The (0001) surface of GdAlTeO6 [P-31c] was studied in ML-r²SCAN, where its surface energy equals 1.5 J/m².